CoSc3 on amorphous ZrO2 | ML-r²SCAN (remark: a learned potential made the glass) | unrelaxed W_sep 4.46 J/m2
Nb4Ge11Mo3N14 (space group C2/m), (2 0 1) surface | ML-r²SCAN | surface energy 1.30 J/m2
Fm-3m Pd(110) on P21/c NdPO4(010) | ML-r2SCAN+rVV10 with HSE06 band edges (remark: this method failed a lab check; 4f levels left out) | barrier height ΦBn 3.96 eV
a-Fe51B23Co21Ta5 | ML-r²SCAN (remark: a learned potential made the glass) | formation energy relative to the pure elements -0.01 eV/atom
Ti5CoGa4 (space group P4/mmm) | ML-r²SCAN | E_form -0.46 eV/atom
ordered Hf3PaBr0.5Cl1.5 (space group P-3m1) | ML-r²SCAN | E_form -0.84 eV/atom
Cs2PbCuF6 (space group P2/m) | ML-HSE | predicted band-gap energy 3.82 eV
amorphous Si72Ca28 oxynitride with 10% N | ML-r²SCAN (remark: a learned potential made the glass) | static dielectric constant 7.01
amorphous SiO2–HfO2 dielectric stack incorporating a layer of Po–Th–O with cation fractions of 50% Po and 50% Th | ML-r²SCAN (remark: a learned potential made the glass; this method failed a lab check; the HfO2 is largely crystalline) | gate threshold voltage shift -0.785 V
Mg0.3125Zn0.6875O/Al0.375Ga0.625N on In0.0625Ga0.9375N(0001) | ML-HSE06 with spin–orbit coupling (remark: this method failed a lab check) | Ec(Al0.375Ga0.625N) - Ec(Mg0.3125Zn0.6875O) 0.33 eV
melt-quenched amorphous 85ZnO-15SnO2 (mol%) | ML-r2SCAN+rVV10 (remark: a learned potential made the glass) | mass density (ρ) 5.83 g/cm^3
Li6MgGaSiTe5 (space group C2) | ML-r²SCAN | average electron effective mass 0.56 m_0
Ba2Ca8Sb5P2 (space group Cmce), (1 0 0) surface | ML-r2SCAN+rVV10 | surface energy 0.73 J/m2
amorphous Ir68Al32 oxide | ML-r2SCAN+rVV10 (remark: a learned potential made the glass) | mass density (ρ) 7.22 g/cm^3
InxGa1−xAs (x = 0.4375)/GaAs1−xPx (x = 0.5625) heterojunction, (001) orientation, at the in-plane lattice constant of In0.3125Al0.6875As | ML-HSE06 with spin–orbit coupling (remark: this method failed a lab check) | Ec(GaAs0.4375P0.5625) - Ec(In0.4375Ga0.5625As) 0.50 eV
K2Te(111) with a PbBr2(001) overlayer | ML-r2SCAN+rVV10 with HSE06 band edges | Ev(PbBr2) - Ev(K2Te) -1.67 eV